1. Na3ZnB5O10(10-1) surface (P2_1/c): ML-r2SCAN+rVV10 ionization energy 5.63 eV